Surrogate-model predictions

{"compound": "CuZn(110)/MoB(112) interface", "method": "estimated r2SCAN+rVV10", "remark": "this method has passed no lab check, and failed one on pairs that react", "work of separation W_sep [J/m2]": 3.32}
{"compound": "film of orthorhombic CoGe₂(111) on tetragonal FePt(001)", "method": "estimated r2SCAN+rVV10", "work of separation W_sep [J/m2]": 4.12}
{"compound": "film of fcc Ag(110) on orthorhombic Ca₂SnO₄(010)", "method": "estimated r2SCAN+rVV10", "remark": "this method failed a lab check: work of separation", "work of separation W_sep [J/m2]": 1.11}
{"compound": "K(110)/MgF₂(101) interface", "method": "estimated r2SCAN+rVV10", "remark": "this method failed a lab check: a work of adhesion's change between two substrates", "work of separation W_sep [J/m2]": 0.35}